Sr5W5B (P-6m2) / ML-DFT-r2SCAN / mean atomic volume 29.5 Å^3/atom
V2Rh9Ag (P4/mmm) / ML-DFT-r2SCAN / visible light transmittance of a 10 nm film 8.38 %
PrIrP (I41md) / ML-DFT-r2SCAN / CIE 1976 lightness 74.8
Y4Al9BiRu2Pt2 (P1) / ML-DFT-r2SCAN / smallest principal Drude plasma energy ħω_p 1.95 eV
Hf5CoN6 (C2/m) / ML-DFT-r2SCAN / bulk-to-shear modulus ratio 1.68
Ag3InGa8Se14 (P21) / ML-r2SCAN+rVV10 and r2SCAN / intensity of the strongest infrared line 528 km/mol
PrMg8Zn4 (I4/mmm) / ML-DFT-r2SCAN / mean atomic volume 20.0 Å^3/atom
Ba2V7Al (P-4m2) / ML-DFT-r2SCAN / imaginary part of the interband dielectric function at 5 eV 5.52